# Machine-learning estimates for known or invented materials (not calculations)

ML-r²SCAN with hybrid band edges run on Hf0.8Sc0.2O1.9/GaN interface (remark: a learned potential made the glass; this method failed a lab check) finished: electron tunneling barrier = 1.9 eV
ML-r²SCAN+rVV10 run on Ga2RuI4Cl4 (P1, #1) finished: effective mass (holes) = 8 m₀
ML-r²SCAN+D3 run on amorphous As59Ge41 (remark: a learned potential made the glass) finished: per-atom formation energy = -0.1 eV/atom
ML-r²SCAN+rVV10 run on Ca2Pb2Mg2WSeO12 (P-1) finished: G-modulus = 63 GPa
ML-r2SCAN run on Nb8Fe2Co5Si6Ge (Pmn2_1, #31) finished: G-modulus = 120 GPa
ML-r²SCAN+U run on SrGdCo2AsO7 (P2_1, #4) finished: heat of formation = -2.3 eV/atom
ML-r²SCAN with HSE06 band edges run on HgZn2O3 (R-3m), Li on Hg's site (remark: further charges may be stable) finished: acceptor ionization energy (0/-) = 0.3 eV
an ML model of a dielectric-dependent hybrid + spin-orbit coupling run on SrHf0.5Sn0.5O3–PbSnO3 heterointerface, pseudomorphic on PbZrO3(001) (remark: this method failed a lab check) finished: valence band step from the second layer to the first layer = -1.1 eV
ML-r2SCAN run on Pd3Zn7 (C2/m, #12) finished: G-modulus = 38 GPa
ML-r²SCAN+rVV10 run on Al4SbPSe4O3 (10-1) surface (P-1, #2) finished: E_surf = 0.5 J m⁻²
ML-r2SCAN run on Ca2BiTaO6 (001) surface (P2_1, #4) finished: ionization potential = 4.8 eV
ML-r²SCAN+rVV10 run on 1L PbI2 contacted by Pt3Sn (111) finished: energy per unit area to separate the interface into unrelaxed slabs = 0.3 J m⁻²